Surrogate-model predictions

Within ML-estimated r2SCAN, manganese diffusing interstitially in ordered Hf$_{0.5}$Zr$_{0.5}$O$_{2}$ (Pc) (ordered ferroelectric, charge state 0) is found to have a migration barrier of 1.51 eV.
A nearest-neighbor F$_\text{O}$–Lu$_\text{Si}$ pair in low quartz (silica) was studied in ML-HSE06, where its pair binding energy for F$_\text{O}$′ + Lu$_\text{Si}$′ ⇌ (F$_\text{O}$-Lu$_\text{Si}$)′′ (positive = bound) equals 0.03 eV.
Ga on Sb's site next to Sr on Ga's site in zinc-blende GaSb (F-43m) was studied in ML-HSE06 (remark: shallow levels aren't counted), where its (-1/-2) thermodynamic transition level above the valence band edge equals 0.54 eV.
Within ML-HSE06, a nearest-neighbor Ni$_\text{Al}$–Na$_\text{i}$ pair in theta-aluminum oxide (remark: shallow levels aren't counted) is found to have a (0/-1) thermodynamic transition level below the conduction band edge of 1.34 eV.
Fe on Hf's site next to Si on Hf's site in monoclinic HfO2 (P21/c) was studied in ML-estimated HSE06 (remark: shallow levels aren't counted), where its (-3/-4) thermodynamic transition level above the valence band edge equals 5.46 eV.
A nearest-neighbor Li$_\text{Zn}$–Si$_\text{O}$ pair in zinc oxide was studied in surrogate HSE06 (remark: shallow levels aren't counted), where its (+3/+1) thermodynamic transition level above the valence band edge equals 1.13 eV.
Be on In's site next to interstitial Be in bixbyite In2O3 (Ia-3) was studied in ML-predicted HSE06, where its pair binding energy for neutral defects (positive = bound) equals 3.25 eV.
Within ML-estimated HSE06, a nearest-neighbor Sn$_\text{Ga}$–Be$_\text{i}$ pair in gallium nitride is found to have a pair binding energy for Sn$_\text{Ga}^{•}$ + Be$_\text{i}^{••}$ ⇌ (Sn$_\text{Ga}$-Be$_\text{i}$)$^{•••}$ (positive = bound) of -1.06 eV.
Within ML-HSE06, F on As's site next to Ta on B's site in cubic BAs (F-43m) is found to have a pair binding energy for F$_\text{As}^{×}$ + Ta$_\text{B}^{×}$ ⇌ (F$_\text{As}$-Ta$_\text{B}$)$^{×}$ (positive = bound) of 2.86 eV.
Chromium diffusing interstitially in tungsten diselenide (P6$_{3}$/mmc) (bulk 2H, charge state +1) was studied in estimated r2SCAN, where its migration barrier equals 0.9 eV.
A nearest-neighbor C$_\text{i}$–Co$_\text{i}$ pair in zinc-blende Si$_{0.5}$Ge$_{0.5}$ (alloy with ordered site occupancy) was studied in surrogate HSE06, where its pair binding energy for C$_\text{i}^{×}$ + Co$_\text{i}^{•}$ ⇌ (C$_\text{i}$-Co$_\text{i}$)$^{•}$ (positive = bound) equals 0.77 eV.
A nearest-neighbor Ge$_\text{Y}$–Li$_\text{i}$ pair in C-type yttria was studied in surrogate HSE06 (remark: shallow levels aren't counted), where its (0/-1) thermodynamic transition level below the conduction band edge equals 0.96 eV.
Zr on Al's site next to interstitial H in zinc-blende AlAs (F-43m) was studied in ML-HSE06, where its pair binding energy for Zr$_\text{Al}^{•}$ + H$_\text{i}$′ ⇌ (Zr$_\text{Al}$-H$_\text{i}$)$^{×}$ (positive = bound) equals 0.95 eV.
Within estimated HSE06, iron replacing gallium complexed with the vanadium interstitial in monoclinic gallium(III) oxide (remark: shallow levels aren't counted) is found to have a (+3/+2) thermodynamic transition level above the valence band edge of 1.65 eV.
Within ML-predicted HSE06, a nearest-neighbor C$_\text{O}$–C$_\text{O}$ pair in hexagonal lanthana is found to have a pair binding energy for Fermi level at the conduction band minimum (positive = bound) of -0.51 eV.
A nearest-neighbor Cr$_\text{i}$–H$_\text{i}$ pair in rutile titanium dioxide (P4$_{2}$/mnm) was studied in ML-estimated HSE06, where its pair binding energy for Cr$_\text{i}^{•••}$ + H$_\text{i}^{•}$ ⇌ (Cr$_\text{i}$-H$_\text{i}$)$^{••••}$ (positive = bound) equals 0.03 eV.
A nearest-neighbor B$_\text{C}$–Li$_\text{i}$ pair in cubic diamond (carbon) was studied in estimated HSE06, where its pair binding energy for Fermi level in the middle of the gap (positive = bound) equals 1.53 eV.
Within ML-predicted r2SCAN, N migration by the interstitial mechanism in CaF2 (Fm-3m) (fluorite-type, charge -3) is found to have a migration barrier of 1.42 eV.
A nearest-neighbor C$_\text{O}$–W$_\text{Zr}$ pair in monoclinic zirconium dioxide was studied in ML-predicted HSE06 (remark: shallow levels aren't counted), where its (-1/-2) thermodynamic transition level below the conduction band edge equals 0.54 eV.
Within ML-HSE06, a nearest-neighbor Nb$_\text{Al}$–Sb$_\text{Al}$ pair in aluminum nitride is found to have a pair binding energy for Nb$_\text{Al}^{×}$ + Sb$_\text{Al}^{×}$ ⇌ (Nb$_\text{Al}$-Sb$_\text{Al}$)$^{×}$ (positive = bound) of 0.92 eV.
Ge on Si's site next to a vacancy of Si in diamond cubic Si (Fd-3m) was studied in surrogate HSE06 (remark: shallow levels aren't counted), where its (-1/-2) thermodynamic transition level above the valence band edge equals 1.04 eV.
Interstitial H next to a Re dopant on a Sn site in rutile SnO₂ was studied in ML-HSE06 (remark: shallow levels aren't counted), where its (+3/+2) thermodynamic transition level above the valence band edge equals 1.88 eV.
Within estimated HSE06, a nearest-neighbor O$_\text{N}$–Co$_\text{i}$ pair in disilicon dinitride oxide (Cmc2$_{1}$) (remark: shallow levels aren't counted) is found to have a (+3/+2) thermodynamic transition level above the valence band edge of 0.17 eV.
A vacancy of O next to interstitial F in MgO (Fm-3m) was studied in surrogate HSE06, where its pair binding energy for Fermi level in the middle of the gap (positive = bound) equals 2.05 eV.
Boron diffusing interstitially in gallium phosphide (charge state +3) was studied in surrogate HSE06, where its migration barrier equals 1.31 eV.
Within ML-HSE06, a nearest-neighbor Al$_\text{Ga}$–F$_\text{As}$ pair in gallium arsenide (remark: shallow levels aren't counted) is found to have a (+2/0) thermodynamic transition level above the valence band edge of 0.64 eV.
A nearest-neighbor Be$_\text{Si}$–Y$_\text{Hf}$ pair in hafnon (hafnium silicate) was studied in ML-estimated HSE06, where its pair binding energy for Be$_\text{Si}$′ + Y$_\text{Hf}$′ ⇌ (Be$_\text{Si}$-Y$_\text{Hf}$)′′ (positive = bound) equals -0.14 eV.
Mn on Ge's site next to P on Ge's site in alpha-quartz GeO2 (P3121) was studied in ML-predicted HSE06 (remark: shallow levels aren't counted), where its (+1/0) thermodynamic transition level above the valence band edge equals 3.08 eV.
Molybdenum diffusing interstitially in beryllium oxide (P6$_{3}$mc) (wurtzite, charge state +2) was studied in surrogate HSE06, where its migration barrier equals 2.03 eV.
S migration by the interstitial mechanism in Sc2O3 (Ia-3) (bixbyite, charge +2) was studied in ML-r2SCAN, where its migration barrier equals 1.66 eV.
Within ML-estimated HSE06, N on Ge's site next to interstitial Na in diamond-cubic Ge (Fd-3m) is found to have a pair binding energy for N$_\text{Ge}$′ + Na$_\text{i}^{•}$ ⇌ (N$_\text{Ge}$-Na$_\text{i}$)$^{×}$ (positive = bound) of 0.91 eV.
A nearest-neighbor Cu$_\text{Si}$–P$_\text{Si}$ pair in 4H-silicon carbide was studied in surrogate HSE06, where its pair binding energy for Cu$_\text{Si}$′ + P$_\text{Si}^{•}$ ⇌ (Cu$_\text{Si}$-P$_\text{Si}$)$^{×}$ (positive = bound) equals 0.66 eV.